ML estimates for real and hypothetical materials (not first-principles results).

Fd-3m MgCu2 (110) deposited on C2/c Co6Sn5 (100); ML-r2SCAN+rVV10 (remark: this method failed a lab check); work of separation per unit area: 2.93 J/m2
Fm-3m CoSi2 (111) deposited on Pbcn Mo2C (101); ML-r2SCAN+rVV10 (remark: this method failed a lab check); work of separation per unit area: 3.87 J/m2
F-43m YNiBi(110) on P63mc ZnO(0001)A; ML-r2SCAN+rVV10 (remark: this method failed a lab check); work of separation per unit area: 2.18 J/m2
Fm-3m BaF2 (110) deposited on P-3m1 BaMg2As2 (0001); ML-r2SCAN+rVV10 (remark: this method failed a lab check); work of separation per unit area: 0.83 J/m2
P63/mmc Mg (0001) deposited on R-3 Ba2BiSbO6 (01-12); ML-r2SCAN+rVV10 (remark: this method failed a lab check); work of separation per unit area: 1.13 J/m2
Pn-3m SiC2N4(110) on R-3c Ga2O3(01-12); ML-r2SCAN+rVV10 (remark: this method failed a lab check); work of separation per unit area: 0.69 J/m2
P-3m1 Tm2O2S (0001) deposited on P-6m2 AlSe (0001); ML-r2SCAN+rVV10 (remark: this method failed a lab check); work of separation per unit area: 0.31 J/m2
Fm-3m NaF (100) deposited on R32 Ga7Te10 (01-12); ML-r2SCAN+rVV10 (remark: this method failed a lab check); work of separation per unit area: 0.24 J/m2
P-3m1 PtSe2 (0001) deposited on Fddd RuAl2 (101); ML-r2SCAN+rVV10 (remark: this method failed a lab check); work of separation per unit area: 1.19 J/m2
I41/amd Sn(100) on R-3m Sr3P2O8(0001); ML-r2SCAN+rVV10 (remark: this method failed a lab check); work of separation per unit area: 0.38 J/m2
Pnma MoO3(100) on R-3m MgAl2Se4(0001); ML-r2SCAN+rVV10 (remark: this method failed a lab check); work of separation per unit area: 0.23 J/m2
I4/mmm Ba4As2O (110) deposited on Pmn21 Ag3PS4 (100); ML-r2SCAN+rVV10 (remark: this method failed a lab check); work of separation per unit area: 0.88 J/m2
P63/mcm Mn5Ge3(10-10) on Fddd Sc2Te3(001); ML-r2SCAN+rVV10 (remark: this method failed a lab check); work of separation per unit area: 1.11 J/m2
Im-3m V(100) on Fm-3m PtSn2(111); ML-r2SCAN+rVV10 (remark: this method failed a lab check); work of separation per unit area: 2.68 J/m2
Fm-3m TiN(100) on I23 Bi12GeO20(100); ML-r2SCAN+rVV10 (remark: this method failed a lab check); work of separation per unit area: 1.45 J/m2
Imma BaPbO3 (001) deposited on Pnnm Pd2B (010); ML-r2SCAN+rVV10 (remark: this method failed a lab check); work of separation per unit area: 2.17 J/m2
Fm-3m Rh2P (111) deposited on R3m MoS2 (0001); ML-r2SCAN+rVV10 (remark: this method failed a lab check); work of separation per unit area: 1.03 J/m2
C2/m CuAl(001) on F-43m BeS(110); ML-r2SCAN+rVV10 (remark: this method failed a lab check); work of separation per unit area: 0.81 J/m2
Im-3m Fe(110) on Pm-3m RbGeI3(110); ML-r2SCAN+rVV10 (remark: this method failed a lab check); work of separation per unit area: 1.38 J/m2
Pmc21 AlGaN2 (100) [wurtzite (11-20)] deposited on Fd-3m MgAl2O4 (110); ML-r2SCAN+rVV10 (remark: this method failed a lab check); work of separation per unit area: 2.46 J/m2
Pnma SrY2O4 (001) deposited on Pm-3n Mo3Si (111); ML-r2SCAN+rVV10 (remark: this method failed a lab check); work of separation per unit area: 2.06 J/m2
P-3m1 La2O3 (0001) deposited on C2/c BiO2 (100); ML-r2SCAN+rVV10 (remark: this method failed a lab check); work of separation per unit area: 0.66 J/m2
R-3m B13C2(01-12) on Pm-3m AlAu(110); ML-r2SCAN+rVV10 (remark: this method failed a lab check); work of separation per unit area: 2.85 J/m2
I4/mcm W5Si3 (110) deposited on P63mc GaN (11-20); ML-r2SCAN+rVV10 (remark: this method failed a lab check); work of separation per unit area: 2.73 J/m2
Fm-3m YP (100) deposited on Fd-3m Ge (111); ML-r2SCAN+rVV10 (remark: this method failed a lab check); work of separation per unit area: 1.29 J/m2
I-42m Cu2CdSnTe4(001) on Fm-3m LaAs(100); ML-r2SCAN+rVV10 (remark: this method failed a lab check); work of separation per unit area: 0.85 J/m2
Fm-3m BaO (100) deposited on I4/mcm Ir3Si (101); ML-r2SCAN+rVV10 (remark: this method failed a lab check); work of separation per unit area: 1.54 J/m2
Pm-3m BaMoO3 (100) deposited on P63/mmc Cr2AlC (0001); ML-r2SCAN+rVV10 (remark: this method failed a lab check); work of separation per unit area: 3.19 J/m2
I4/mmm WSi2 (001) deposited on Immm CsS (011), coincidence cell 4; ML-r2SCAN+rVV10 (remark: this method failed a lab check); work of separation per unit area: 0.40 J/m2
Fd-3m Pd13Te3 (100) deposited on R-3m BaNiF6 (10-10); ML-r2SCAN+rVV10 (remark: this method failed a lab check); work of separation per unit area: 0.99 J/m2
I4/mmm Ba2HfS4 (001) deposited on F-43m TmNiSb (100); ML-r2SCAN+rVV10 (remark: this method failed a lab check); work of separation per unit area: 1.15 J/m2
Ibam Ti6Ge5 (110) deposited on Pnma SrGd2O4 (001); ML-r2SCAN+rVV10 (remark: this method failed a lab check); work of separation per unit area: 1.60 J/m2